Machine-learning estimates, not calculations

compound  space group  case  method  E_bind (energy cost of separating the pair) for (In_{Hf}-V_{Hf})^{0} from In_{Hf}^{0} + V_{Hf}^{0} [eV]
HfO2  Pca21  In on Hf's site next to a vacancy of Hf  surrogate HSE  0.81